Estimates, from a fitted model

# ML-estimated atomic volume Ω [Å^3]; ML-estimated melting point [K]; ML-estimated thermal conductivity [W/(m K)]; ML-estimated Debye temperature Θ_D [kelvin]
SrCa11Ge6O12: 17.91 1600 2.0 416
Ag₃NaK₂C₆O₆ (P3̄1m): 15.72 840 1.4 256
ReAg₅O₆: 14.20 960 1.0 205
Sr2Co2In: 26.0 1000 5.0 212
K₀.₃Rb₀.₇MgCl₃: 25.9 800 1.0 246
PtAlDy₃S₇: 20.5 1600 1.2 286
GeB11H15C4I6: 15.18 590 2.3 210
Ba₂ZnO₂Cu₂Te₂ (I4/mmm): 20.6 1400 1.5 217
MoBaH₂S₅: 21.9 860 1.3 204
CuAsH₄O₅Br: 11.57 660 2.1 300
TiNa₂S₃O₁₂: 12.84 890 2.4 404
LuBAu₃: 16.42 1500 22 191
Fe₂Gd₃Ge₂ (Pbcm): 20.6 1500 2.4 272
B₂H₁₂C₈S₄O₅: 11.67 430 1.8 270
Ag2Se4Mo3: 19.84 1300 1.3 209
GaCa₄ON₃: 15.24 1700 3.2 490
GaRb₆Si₃P₇: 28.4 1100 1.3 224
Cu₃Sc₂RbS₅: 19.08 1400 1.4 320
KLi₂P₃O₉ (P1̄): 12.90 970 1.7 427
Pb₈Lu₆SF₃₂: 14.57 1100 1.0 246
PtDy₂La₂BaO₈: 15.07 2200 1.2 356
Cr2C2Cl3F5: 17.02 630 2.5 250
TbN₉C₆: 14.74 810 5.3 331
Tl2TeI6O18: 16.27 700 0.9 196